Dy3Sb5O12 (space group P-421m); ML-HSE06; high-frequency dielectric constant: 4.45
Nb2O5 (space group Pmma); ML-r2SCAN; effective mass of holes: 2.58 m0
trigonal MgAl2C2 (0001) on top of cubic SrTiO3 (100); ML-r²SCAN+rVV10 with HSE06 band edges; valence band offset of MgAl2C2 with respect to SrTiO3: 2.77 eV
La14Mg5Sc21Ga6Sn21 (space group R3m); ML-r2SCAN; shear modulus: 41.4 GPa
Sc4Si5TeS14 (space group Cmc21); ML-r²SCAN and r²SCAN+rVV10; high-frequency dielectric constant: 5.98
orthorhombic AlGaN2 (010) [wurtzite (10-10)] deposited on orthorhombic MoO3 (100); ML-r²SCAN+rVV10 (remark: this method failed a lab check); work of separation: 0.58 J m⁻²
PbZrO3/LaGaO3 heterojunction on PrScO3(001); an ML model of a dielectric-dependent hybrid with spin–orbit coupling (remark: this method failed a lab check); conduction band offset of LaGaO3 with respect to PbZrO3: 1.15 eV
VN (100)–1L ZrS2 interface; ML-r²SCAN+rVV10; unrelaxed interfacial cleavage energy: 0.86 J m⁻²